Ba₂Ca(AsO₄)₂ in R-3m; ML-DFT (r2SCAN); estimated bandgap energy: 5.11 eV
GaSb (100)/NbRh₃ interface; ML-r2SCAN with HSE06 band edges (remark: this method failed a lab check); n-type Schottky barrier: 0.48 eV
AsTeS2 in P1; ML-r2SCAN and r2SCAN+rVV10; static dielectric constant: 8.6
crystalline Hf₃TiN₄ in contact with amorphous HfSiO₄; ML-DFT (r2SCAN) (remark: a learned potential made the glass; this method failed a lab check); EWF: 4.89 eV
Ga₁₂S₁₃ in P1; ML-hybrid DFT (HSE06); optical dielectric constant: 6.03
La₁₀Y₁₄Zn₃In₃Cu₃Pt₃ in F-43m; ML-DFT (r2SCAN); estimated bandgap energy: 0.00 eV
junction between In₀.₃₁₂₅Ga₀.₆₈₇₅As₀.₉₃₇₅Sb₀.₀₆₂₅ and Ga₀.₈₇₅In₀.₁₂₅As, coherently strained to (001)-oriented ZnS₀.₁₂₅Se₀.₈₇₅; ML-HSE06 with spin–orbit coupling (remark: this method failed a lab check); ΔE_v (In₀.₃₁₂₅Ga₀.₆₈₇₅As₀.₉₃₇₅Sb₀.₀₆₂₅ relative to In₀.₁₂₅Ga₀.₈₇₅As): 0.19 eV
Ca₆Y₂Co₄O₁₅ in C2, antimony at the oxygen position (Sb_O); ML-hybrid DFT (HSE06) (remark: further charges may be stable); E(0/-) - E_VBM: 2.14 eV
La₃Ag₃Bi₄ in I-43d, native bismuth interstitial (Biᵢ); ML-r2SCAN with HSE06 band edges (remark: further charges may be stable); E(+/0) - E_VBM: 0.64 eV
Ca₂CdCl₆ in Cmce; ML-r2SCAN+rVV10; hole effective mass m_p*: 2.51 m₀
amorphous Si₃₁.₅La₂.₅Ta₁.₈O₅₀.₁N₁₄.₁; ML-DFT (r2SCAN) (remark: a learned potential made the glass); estimated band gap (tail states included): 3.07 eV
GaAs (100)/Ti₅Sn₃ interface; ML-DFT (r2SCAN); interface energy per unit area: -0.08 J m⁻²
HoAlNiSb₂F₁₄ in R-3; ML-r2SCAN+U; bulk modulus B: 22.9 GPa
Mg6AgAu3 in P21/m; ML-DFT (r2SCAN); ΔE_f: -0.43 eV per atom
ThIn in Cmcm, (041) face; ML-DFT (PBEsol); E_vac − E_F: 3.73 eV
La₃Y₃Sc₃In₃Ni₂Pt₄ in Pmmm; ML-DFT (r2SCAN); shear elastic modulus: 29.0 GPa